1. CuFeO3H2F (P-1): ML-r2SCAN+U predicted bandgap 2.03 eV
2. VBiSrO5 (P-1): ML-DFT (r2SCAN) predicted bandgap 3.27 eV